According to ML-r2SCAN, tetragonal Ga₂Fe₅Pd₄Pt₇ (I4/mmm) has a bulk modulus B of 204 GPa.